The following values are all machine-learning estimates of the named functional's results, rather than calculations or measurements. Some random noise has been added.

Method: surrogate DFT-r2SCAN; property: interface segregation energy; structure: the TiNiGa/Ge(110) heterointerface hosting B occupying one Ge site (remark: an idealized interface); value: -1.0 eV.
[surrogate DFT-r2SCAN] The best-site segregation energy for the S_i defect at the Si(001) face beneath a layer of Zr0.9Al0.1O1.95 (remark: an idealized interface; a learned potential made the glass) is about -2.38 eV.
According to surrogate r²SCAN+rVV10, the impurity-modified work of separation for the Cd(0001)/tetragonal zirconia-type HfO2(001) interface with Cl at an areal density of 5.6 nm^-2 (remark: this method failed a lab check: a work of adhesion's change between two substrates) equals 0.71 J/m2.
Property: pair binding energy for neutral pair from neutral constituents (positive if bound); system: Br on O's site next to Pt on Si's site in HfSiO4 (I41/amd); surrogate DFT-HSE06 value: 6.7 eV.
Within the surrogate DFT-r2SCAN approximation, the relaxed separation work for Mg(0001) on YF3(010) with 8.1e14 C atoms per square centimetre where the two meet (remark: not checked against measurements) takes the value 0.6 J/m2.
For the complex formed when interstitial Pt joins a single MgV defect in Ge (germanium), the interstitial binding energy (relative to the existing neutral cluster and a distant neutral interstitial, positive if bound) at the surrogate DFT-HSE06 level of theory is 3.0 eV.
If surrogate DFT-HSE06 is used for the nearest-neighbour pair of the vanadium adatom and Ni on the W sublattice in 1L-WSe2, the resulting association energy (energy released on pairing, with all species neutral) is 4.08 eV.
The surrogate DFT-HSE06 binding energy (positive if they attract) (between neutral defects) for vanadium on Mg's site next to interstitial vanadium in MgO (Fm-3m) is 5.6 eV.
Checked the surrogate DFT-HSE06 binding energy (positive if they attract) (between neutral defects) for a complex of a substitutional copper atom and a hydrogen interstitial defect in diamond cubic silicon (Fd-3m, No. 227) and got 1.71 eV.
According to surrogate DFT-HSE06, the interstitial trapping energy for the complex formed when the Mo_i defect joins a cluster of three Sn substituted next to a vacancy in diamond-cubic Ge (remark: all defects neutral) equals about 2.62 eV.
The segregation energy (dopant energy at the best interface site minus that inside the semiconductor) that surrogate DFT-r2SCAN assigns to the Al2Hf2O7/Si(001) interface with the Co_i defect (remark: an idealized interface; a learned potential made the glass) is -0.1 eV.
The entry for a H-for-As substitution neighboring a Fe-for-Al substitution in zinc-blende aluminium arsenide (F-43m, #216) records the surrogate DFT-HSE06 pairing energy (neutral pair from neutral constituents, energy released on pairing) as 0.6 eV.
Using surrogate DFT-HSE06, we find that the pairing energy for neutral pair from neutral constituents (energy released on pairing) for B on Si's site next to B on Si's site in zinc-blende SiGe (F-43m, an ordered alloy) is 0.1 eV.
The surrogate DFT-r2SCAN prediction for the segregation energy (dopant energy at the best interface site minus that inside the semiconductor) of the Se_Si substitutional defect sitting between the NbAu2 film and the Si(111) surface (remark: an idealized interface) is -1.3 eV.
Q: What is the surrogate DFT-HSE06 binding energy (positive if they attract) (between neutral defects) for As on Ge's site next to interstitial Zn in zinc-blende SiGe (F-43m, an ordered alloy)? A: 0.2 eV.
The entry for Pt(111) in contact with CaF2(111) across an interface containing 0.62 ML of Cl (remark: this method failed a lab check: a work of adhesion's change between two substrates) records the surrogate r²SCAN+rVV10 relaxed separation energy per unit area as 0.18 J/m2.
The surrogate DFT-HSE06 binding energy (positive if they attract) (between neutral defects) for the arsenic–vacancy complex (AsB–VN) in c-BN is 5.4 eV.
Going by surrogate DFT-r2SCAN, the interfacial dopant segregation energy for Na at an interstitial site at an interface site in the HfO2/Si3Ge(001) stack (remark: an idealized interface; a learned potential made the glass) should be -3.60 eV.
